Calculated results with some random noise added

With approximate HSE06, we obtain for a substitutional scandium impurity at the hafnium site adjacent to a substitutional zirconium impurity at the hafnium site ($\mathrm{Sc_{Hf}}$–$\mathrm{Zr_{Hf}}$) in m-HfO$_2$ a pair binding energy for ($\mathrm{Sc_{Hf}}$-$\mathrm{Zr_{Hf}}$)[-] formed from $\mathrm{Sc_{Hf}}$[-] + $\mathrm{Zr_{Hf}}$[0] (positive means attraction) of -0.01 eV. Calculations on a substitutional carbon impurity at the gallium site adjacent to a substitutional indium impurity at the gallium site ($\mathrm{C_{Ga}}$–$\mathrm{In_{Ga}}$) in α-GaN with approximate HSE06 yield a pair binding energy for neutral pair from neutral constituents (positive means attraction) of 0.63 eV. With approximate HSE06, we obtain for substitutional aluminum adjacent to substitutional beryllium ($\mathrm{Al_{C}}$–$\mathrm{Be_{C}}$) in cubic diamond (C) a pair binding energy for Fermi energy at the conduction band edge (positive means attraction) of -2.84 eV. With approximate HSE06, we obtain for substitutional sulfur adjacent to substitutional sulfur ($\mathrm{S_{Si}}$–$\mathrm{S_{Si}}$) in diamond cubic Si a pair binding energy for ($\mathrm{S_{Si}}$-$\mathrm{S_{Si}}$)[2+] formed from $\mathrm{S_{Si}}$[+] + $\mathrm{S_{Si}}$[+] (positive means attraction) of 2.34 eV. With approximate HSE06, we obtain for a carbon antisite on the silicon site adjacent to a native carbon interstitial ($\mathrm{C_{Si}}$–$\mathrm{C_{i}}$) in 4H-SiC (P6$_3$mc) a pair binding energy for neutral pair from neutral constituents (positive means attraction) of 3.53 eV. Calculations on an oxygen vacancy adjacent to an yttrium vacancy ($\mathrm{V_{O}}$–$\mathrm{V_{Y}}$) in cubic Y$_2$O$_3$ with approximate HSE06 (remark: the host may rearrange around v_O–v_Y(+2)) yield a pair binding energy for ($\mathrm{V_{O}}$-$\mathrm{V_{Y}}$)[2+] formed from $\mathrm{V_{O}}$[2+] + $\mathrm{V_{Y}}$[0] (positive means attraction) of 1.85 eV. With approximate HSE06, we obtain for interstitial H next to interstitial H in beta-Si3N4 (P63/m) a pair binding energy for ($\mathrm{H_{i}}$-$\mathrm{H_{i}}$)[2-] formed from $\mathrm{H_{i}}$[-] + $\mathrm{H_{i}}$[-] (positive means attraction) of -0.42 eV. With approximate HSE06, we obtain for Y on Hf's site next to Y on Zr's site in HfZrO4 (Pc) (an ordered alloy) a (0/2-) level relative to the valence band maximum of 0.27 eV. With approximate HSE06, we obtain for a vacancy of Cd next to a vacancy of Cd in zinc-blende CdTe (F-43m) (remark: v_Cd–v_Cd(0) can rearrange into a lower defect; the host may rearrange around v_Cd–v_Cd(0); v_Cd–v_Cd can rearrange into a lower defect) a pair binding energy for neutral pair from neutral constituents (positive means attraction) of 1.12 eV. Calculations on a substitutional calcium impurity at the aluminum site adjacent to a substitutional titanium impurity at the aluminum site ($\mathrm{Ca_{Al}}$–$\mathrm{Ti_{Al}}$) in alpha-Al$_2$O$_3$ with approximate HSE06 yield a (0/-) level relative to the valence band maximum of 4.84 eV. With approximate HSE06, we obtain for diffusion of boron-site titanium via boron vacancies in BN (F$\bar{4}$3m) (zinc-blende, charge state -2) a migration barrier for 3D diffusion of 4.58 eV. Calculations on a substitutional nitrogen impurity at the oxygen site adjacent to a substitutional tin impurity at the silicon site ($\mathrm{N_{O}}$–$\mathrm{Sn_{Si}}$) in α-quartz SiO$_2$ (P3$_2$21) with approximate HSE06 (remark: the host may rearrange around N_O–Sn_Si(+2)) yield a (2+/+) level relative to the valence band maximum of 0.98 eV. With approximate HSE06, we obtain for a substitutional niobium impurity at the titanium site adjacent to a titanium vacancy ($\mathrm{Nb_{Ti}}$–$\mathrm{V_{Ti}}$) in anatase TiO$_2$ (I4$_1$/amd) (remark: the host may rearrange around Nb_Ti–v_Ti(+2); the host may rearrange around v_Ti(0)) a pair binding energy for ($\mathrm{Nb_{Ti}}$-$\mathrm{V_{Ti}}$)[2+] formed from $\mathrm{Nb_{Ti}}$[+] + $\mathrm{V_{Ti}}$[0] + h⁺ (positive means attraction) of 0.59 eV. With approximate HSE06, we obtain for a substitutional carbon impurity at the oxygen site adjacent to a substitutional carbon impurity at the oxygen site ($\mathrm{C_{O}}$–$\mathrm{C_{O}}$) in beta-Ga$_2$O$_3$ (C2/m) (remark: C_O–C_O(+6) may not be converged; C_O–C_O(+4) may not be converged; the host may rearrange around C_O–C_O(+4); the host may rearrange around C_O–C_O(+6)) a (6+/4+) level relative to the valence band maximum of 0.46 eV. Calculations on S migration by the interstitial mechanism in GaSb (F-43m) (zinc-blende, charge 0) with approximate r2SCAN (remark: The final single points moved r2SCAN's barrier by -0.23 eV, so it depends on the k-points, or on which electronic state a run finds) yield a migration barrier for 3D diffusion of 0.25 eV. Calculations on a substitutional fluorine impurity at the oxygen site adjacent to a substitutional antimony impurity at the germanium site ($\mathrm{F_{O}}$–$\mathrm{Sb_{Ge}}$) in argutite (GeO$_2$) with approximate HSE06 yield a pair binding energy for ($\mathrm{F_{O}}$-$\mathrm{Sb_{Ge}}$)[2+] formed from $\mathrm{F_{O}}$[+] + $\mathrm{Sb_{Ge}}$[+] (positive means attraction) of -0.78 eV. With approximate r2SCAN, we obtain for Ta migration by the interstitial mechanism in HfSiO4 (I41/amd) (zircon-type, charge +2, unpaired electrons: 1) a [0 0 1] migration barrier of 0.29 eV. With approximate HSE06, we obtain for a substitutional fluorine impurity at the oxygen site adjacent to hydrogen in an interstitial position ($\mathrm{F_{O}}$–$\mathrm{H_{i}}$) in rock-salt MgO a (2+/0) level relative to the valence band maximum of 3.2 eV. Calculations on N on As's site next to Sn on Ga's site in zinc-blende GaAs (F-43m) with approximate HSE06 yield a pair binding energy for ($\mathrm{N_{As}}$-$\mathrm{Sn_{Ga}}$)[0] formed from $\mathrm{N_{As}}$[0] + $\mathrm{Sn_{Ga}}$[+] + e⁻ (positive means attraction) of 0.34 eV. Calculations on Sr on La's site next to a vacancy of La in rhombohedral LaAlO3 (R-3c) with approximate HSE06 yield a pair binding energy for Fermi energy at mid-gap (positive means attraction) of -0.31 eV. Calculations on a substitutional nitrogen impurity at the oxygen site adjacent to an oxygen vacancy ($\mathrm{N_{O}}$–$\mathrm{V_{O}}$) in monoclinic ZrO$_2$ (P2$_1$/c) with approximate HSE06 yield a (0/-) level relative to the valence band maximum of 4.43 eV. Calculations on a substitutional scandium impurity at the aluminum site adjacent to an aluminum vacancy ($\mathrm{Sc_{Al}}$–$\mathrm{V_{Al}}$) in 2H-AlN with approximate HSE06 (remark: Sc_Al–v_Al can rearrange into a lower defect) yield a (-/2-) level's depth below the conduction band minimum of 3.4 eV. With approximate HSE06, we obtain for a sulfur vacancy ($\mathrm{V_{S}}$) in cubic ZnS a (0/-) level relative to the valence band maximum of 3.12 eV. Calculations on manganese diffusing interstitially in SnO (P4/nmm) (tetragonal, charge state +2, unpaired electrons: 5) with approximate HSE06 yield a migration energy barrier E$_m$ parallel to the (0 0 1) plane of 0.4 eV.